Estimates, from a fitted model

# ML-estimated elastic constant c11 [GPa]; ML-estimated total thermal conductivity [W m⁻¹ K⁻¹]; ML-estimated isotropic shear modulus [gigapascals]; ML-estimated formation enthalpy [eV/at.]
Pr2Al3N5, 267 4.2 94 -1.66
Tb2Gd2Ta2Ge2O15, 248 2.2 68 -3.22
Li3CsCr2O8, 58 2.0 15.9 -2.11
CsLuO2, 180 2.2 47.4 -2.96
AgAs3, 98 1.2 24.8 0.03
Rb2AgBiBr6, 40.1 0.37 8.2 -1.22
ClCo, 70 3.9 14.3 -0.71
Dy2Ti1.96Te0.04O7, 345 2.0 99 -3.62